Machine-learning estimates (not calculations)

We ran ML-DFT-r2SCAN on TbGe2Si3 (P6/mmm, hexagonal) and found that its resistivity at 300 K is 21.4 μΩ cm.
When CrP2 (C2/m, monoclinic) is calculated with ML-DFT-r2SCAN, the resistivity at 300 K is 43.6 μΩ cm.
We ran ML-DFT-r2SCAN on Sc6Si2As3P (Ima2) and found that its resistivity at 300 K is 28.4 μΩ cm.
We ran ML-DFT-r2SCAN on Zr3Zn3Co14Ni10 (F-43m, cubic) and found that its resistivity at 300 K is 34.3 μΩ cm.
We ran ML-DFT-r2SCAN on Li5Si2B12 (P-1) and found that its resistivity at 300 K is 20.5 μΩ cm.
When V5FeSi2 (P-4m2, tetragonal) is calculated with ML-DFT-r2SCAN, the resistivity at 300 K is 66 μΩ cm.
When DyAlB4 (Cmmm, orthorhombic) is calculated with ML-DFT-r2SCAN, the resistivity at 300 K is 11.3 μΩ cm.
We ran ML-DFT-r2SCAN on MgNbB4 (Immm, orthorhombic) and found that its resistivity at 300 K is 10.6 μΩ cm.
We ran ML-DFT-r2SCAN on Zr3MnC (Cmcm, orthorhombic) and found that its resistivity at 300 K is 110 μΩ cm.
When CaYTa3Au (Fm-3m, cubic) is calculated with ML-PBEsol+SOC, the resistivity at 300 K is 68 μΩ cm.
When SrPtAu (P4mm, tetragonal) is calculated with ML-DFT-r2SCAN, the resistivity at 300 K is 12.4 μΩ cm.
We ran ML-DFT-r2SCAN on Y3Hf3Si3Ge6B4 (R-3m) and found that its resistivity at 300 K is 23.6 μΩ cm.
When Ba21In12GaRu3 (Pmma, orthorhombic) is calculated with ML-DFT-r2SCAN, the resistivity at 300 K is 221 μΩ cm.
We ran ML-DFT-r2SCAN on Cs4PbSb3 (P3m1) and found that its resistivity at 300 K is 149 μΩ cm.
We ran ML-DFT-r2SCAN on SiAl2 (Fm-3m, cubic) and found that its resistivity at 300 K is 6.8 μΩ cm.
When AuPtSi (Pnma) is calculated with ML-DFT-r2SCAN, the resistivity at 300 K is 26.0 μΩ cm.